{"formula": "AgTaO3/SrSn0.75Ti0.25O3 interface, strained to NdGaO3 (001)", "xc": "an ML model of a dielectric-dependent hybrid + SOC", "remark": "this method failed a lab check", "band offset CBM(SrSn0.75Ti0.25O3) − CBM(AgTaO3) [eV]": 1.19}
{"formula": "LaAl0.5Sc0.5O3/YScO3 on CaZrO3(001)", "xc": "an ML model of a dielectric-dependent hybrid + SOC", "remark": "this method failed a lab check", "band offset CBM(YScO3) − CBM(LaAl0.5Sc0.5O3) [eV]": 0.32}